A fitted model's guesses for possibly hypothetical materials.

1. Al5CCa4Mn3O21V2 [P-1]: ML-r2SCAN+U and HSE06 low-frequency dielectric constant 11.6
2. Ag3NiF6 [P21/c]: ML-r2SCAN+U and HSE06 low-frequency dielectric constant 8.7
3. Ca2F6Mg2O [Fd-3m]: ML-r2SCAN low-frequency dielectric constant 7.6
4. Ca2O4Ti [P4122]: ML-B3LYP low-frequency dielectric constant 17.2
5. WMoH6 [R-3]: ML-r2SCAN+U and HSE06 low-frequency dielectric constant 14.0
6. Ac3Ga5O12 [Pm]: ML-r2SCANh low-frequency dielectric constant 14.3
7. Li2Mo3Se4 [R-3]: ML-r2SCAN low-frequency dielectric constant 17.1
8. O7P2Sb [P21/c]: ML-r2SCANh low-frequency dielectric constant 8.4
9. Al5Ba3O13V [P42nm]: ML-PBE0 low-frequency dielectric constant 9.7
10. Cu3Sb3Se8Si [P-4]: ML-r2SCAN low-frequency dielectric constant 22.4
11. O7Sm3V [C2/m]: ML-r2SCAN low-frequency dielectric constant 17.2
12. F6Ni2Zn [P42/mnm]: ML-r2SCAN+U and HSE06 low-frequency dielectric constant 5.61
13. O6Sr2TeZn [I4/m]: ML-r2SCAN low-frequency dielectric constant 17.0
14. Li2N4WZr [Pmn21]: ML-r2SCAN low-frequency dielectric constant 14.3
15. FLa2O7RuTa [P-1]: ML-HSE06 low-frequency dielectric constant 22.0
16. Ga2Mo4O9 [P-3]: ML-r2SCAN+U and HSE06 low-frequency dielectric constant 11.6